AsGe2NY4 (P21/c, monoclinic) by ML-r2SCAN+rVV10 => predicted energy band gap 0.00 eV
TaV2Sn2C2 (tantalum vanadium tin carbide) (R-3m, rhombohedral) by ML-DFT-r2SCAN => formation energy from the elements -0.37 eV/atom
stack with a mixed oxide of scandium (75%) and lutetium (25%) between amorphous SiO2 and amorphous HfO2 by ML-DFT-r2SCAN (remark: a learned potential made the glass; this method failed a lab check; the HfO2 is largely crystalline) => ΔV_T -0.145 V
HfSc2Sb3 (hafnium scandium antimonide) (Cmcm, orthorhombic) by ML-DFT-r2SCAN => bulk modulus B_0 81 GPa
AlTaO4 (aluminum tantalum oxide) (I41md, tetragonal), Ti substituting for Ta, in the growth limit that most favours this defect by ML-r2SCAN with HSE06 band edges (remark: further charges may be stable) => defect formation energy at mid-gap 0.23 eV
Be3B2 (beryllium boride) (P4/mbm, tetragonal), B–Be antisite pair, charge: 0 by ML-DFT-r2SCAN => formation energy of a close antisite pair 2.11 eV
Ni3CuP2 (nickel copper phosphide) (Im-3m, cubic) by ML-DFT-r2SCAN => Drude plasma frequency 4.55 eV
tetragonal CuAl2(211)/monoclinic As2Se3(010) interface by ML-r2SCAN+rVV10 with HSE06 band edges (remark: this method failed a lab check) => Schottky barrier to the conduction band 1.09 eV
B8GeO20Ra7 (P21/c, monoclinic) by ML-DFT-HSE06 => predicted energy band gap 4.98 eV
Si5W2Zn2 (C2/m, monoclinic) by ML-DFT-r2SCAN => ρ(300 K) 39.3 uOhm cm
Ge52Ta48 glass by ML-DFT-r2SCAN (remark: a learned potential made the glass) => mass per unit volume 11.83 g/cc
amorphous Al51Se46Sr3 oxide by an ML model of a learned potential => density (d) 3.29 g/cc
Bi6Pd2Cu (P-3m1) by ML-DFT-r2SCAN => formation energy from the elements -0.07 eV/atom
SrGeO3/Y0.5La0.5ScO3 heterojunction on NdScO3(001) by an ML model of a dielectric-dependent hybrid with spin–orbit coupling (remark: this method failed a lab check) => barrier height for holes going from SrGeO3 to La0.5Y0.5ScO3 0.14 eV
Ba3Ge2Ni3Si (Cm, monoclinic) by ML-DFT-r2SCAN => ρ(300 K) 83 uOhm cm
Zn2SnSiN4 (Pmn21), Al on Zn's site by ML-r2SCAN with HSE06 band edges (remark: further charges may be stable) => (+1/0) charge transition level above the VBM 2.52 eV
Y2O2(O2) (C2/m), N on O's site by ML-r2SCAN with HSE06 band edges (remark: further charges may be stable) => (+1/0) charge transition level above the VBM 2.12 eV
LaScZn3Se6 (lanthanum scandium zinc selenide) (Cm, monoclinic) by ML-DFT-r2SCAN => electron band mass 0.99 m_e
F-43m AlP(110) on P42/mnm ZnF2(110) by ML-r2SCAN+rVV10 with HSE06 band edges => barrier height for holes going from AlP to ZnF2 3.96 eV
Pd-Pt-Zn compound Pd2Pt3Zn3 (Immm, orthorhombic) by ML-DFT-r2SCAN => bulk modulus B_0 193 GPa
B3C3Sc (P-62m, hexagonal) by ML-DFT-r2SCAN => G 113 GPa
(10-11)-oriented Al3O7P surface (R3m, rhombohedral) by ML-r2SCAN+rVV10 => surface energy per unit area 1.94 J/m2
Hf-Pt-Au compound Hf6PtAu2 (P-62m, hexagonal) by ML-PBEsol with spin–orbit coupling => ρ(300 K) 81 uOhm cm
glassy Co83Hf11Cu6 by ML-DFT-r2SCAN (remark: a learned potential made the glass) => formation energy relative to the pure elements 0.03 eV/atom